Machine-learning estimates, not calculations

- cubic Ge(110) deposited on cubic Cu₃NbS₄(110): ML-r2SCAN+rVV10 ideal work of separation (W_sep) 1.05 J m⁻²
- hexagonal SrAg₅(112̄1) deposited on tetragonal Nb₃B₂(100): ML-r2SCAN+rVV10 ideal work of separation (W_sep) 2.45 J m⁻²
- monoclinic Ga₂Se₃(010) deposited on rock-salt KH(110): ML-r2SCAN+rVV10 ideal work of separation (W_sep) 1.18 J m⁻²
- fcc Pd(100) deposited on cubic LaB₆(111): ML-r2SCAN+rVV10 ideal work of separation (W_sep) 2.99 J m⁻²
- I4/m Ti5Se4(110) on P4/mbm Ta3B2(100): ML-r2SCAN+rVV10 ideal work of separation (W_sep) 2.16 J m⁻²
- cubic HfN(100) deposited on cubic SrTl(100): ML-r2SCAN+rVV10 ideal work of separation (W_sep) 1.42 J m⁻²
- hexagonal CdS(0001)B deposited on rhombohedral KLaTe₂(0001): ML-r2SCAN+rVV10 ideal work of separation (W_sep) 0.68 J m⁻²
- Pnnm PtGe2(110) on Im-3m V(110): ML-r2SCAN+rVV10 ideal work of separation (W_sep) 3.47 J m⁻²
- orthorhombic Ta₃N₅(001) deposited on rhombohedral NaHoS₂(0001): ML-r2SCAN+rVV10 ideal work of separation (W_sep) 1.1 J m⁻²
- L10 MnPt(001) deposited on cubic Si(111): ML-r2SCAN+rVV10 (remark: this method failed a lab check: work of separation) ideal work of separation (W_sep) 3.35 J m⁻²
- Pd(001) on B-ended ZrB2(0001) (aluminium diboride structure): ML-r2SCAN+rVV10 (remark: this method has passed no lab check, and failed one on pairs that react) separation work 4.77 J m⁻²
- I4/mmm ZrAl3(001) on Fm-3m HgF2(110): ML-r2SCAN+rVV10 (remark: this method failed a lab check: work of separation) ideal work of separation (W_sep) 4.04 J m⁻²
- Ibam V6Si5(010) on Pnma TiSi(110): ML-r2SCAN+rVV10 ideal work of separation (W_sep) 4.59 J m⁻²
- marcasite-type CuSe₂(010) deposited on hexagonal WC(101̄1): ML-r2SCAN+rVV10 ideal work of separation (W_sep) 2.72 J m⁻²
- cubic LaMg₂(111) deposited on rhombohedral Ga₂O₃(011̄2): ML-r2SCAN+rVV10 (remark: this method failed a lab check: work of separation) ideal work of separation (W_sep) 2.44 J m⁻²
- fcc Cu(111) deposited on tetragonal SrHCl(001): ML-r2SCAN+rVV10 (remark: this method failed a lab check: work of separation) ideal work of separation (W_sep) 0.41 J m⁻²
- Cmcm ZrSi(010) on Fm-3m ZrB12(111): ML-r2SCAN+rVV10 ideal work of separation (W_sep) 3.85 J m⁻²
- P6/mmm YCo5(10-10) on Fm-3m Pb(111): ML-r2SCAN+rVV10 ideal work of separation (W_sep) 2.56 J m⁻²
- Pb(111)/V-ended A15-structured V₃Si(111): ML-r2SCAN+rVV10 (remark: this method has passed no lab check, and failed one on pairs that react) separation work 2.35 J m⁻²
- cubic Yb(111) deposited on pyrochlore Bi₂Ru₂O₇(111): ML-r2SCAN+rVV10 ideal work of separation (W_sep) 3.84 J m⁻²
- Fd-3m SrPd2(111) on F-43m SiGe(110): ML-r2SCAN+rVV10 (remark: this method failed a lab check: work of separation) ideal work of separation (W_sep) 2.07 J m⁻²
- hexagonal Co(101̄1) deposited on α-V₂C(010): ML-r2SCAN+rVV10 ideal work of separation (W_sep) 4.54 J m⁻²
- orthorhombic CaZrO₃(010) deposited on cubic CsCl(100): ML-r2SCAN+rVV10 ideal work of separation (W_sep) 0.65 J m⁻²
- Pm-3m ZrRh3(110) on Pnma SrH2(100): ML-r2SCAN+rVV10 (remark: this method failed a lab check: work of separation) ideal work of separation (W_sep) 2.29 J m⁻²
- hexagonal NbN(101̄1) deposited on orthorhombic W₂C(101): ML-r2SCAN+rVV10 ideal work of separation (W_sep) 4.15 J m⁻²
- trigonal SiO₂(101̄0) deposited on trigonal Cs₂PtC₂(112̄0): ML-r2SCAN+rVV10 ideal work of separation (W_sep) 1.41 J m⁻²
- P-3m1 Sb2Te(0001) on Fm-3m CeO2(111): ML-r2SCAN+rVV10 (remark: this method failed a lab check: work of separation) ideal work of separation (W_sep) 0.39 J m⁻²
- rock-salt InTe(111) deposited on cubic V₃Ge(111): ML-r2SCAN+rVV10 ideal work of separation (W_sep) 2.58 J m⁻²
- monoclinic Ni₃Sn₄(201̄) deposited on cubic GaAs(111)B: ML-r2SCAN+rVV10 (remark: this method failed a lab check: work of separation) ideal work of separation (W_sep) 1.62 J m⁻²
- R-3 CaSnO3(01-12) on P63mc AlN(0001)A: ML-r2SCAN+rVV10 ideal work of separation (W_sep) 2.4 J m⁻²
- cubic Nb₃Ge(110) deposited on hexagonal TaB₂(101̄1): ML-r2SCAN+rVV10 ideal work of separation (W_sep) 4.31 J m⁻²
- rhombohedral PdCoO₂(011̄2) deposited on orthorhombic BaSiO₃(001): ML-r2SCAN+rVV10 (remark: this method failed a lab check: work of separation) ideal work of separation (W_sep) 0.76 J m⁻²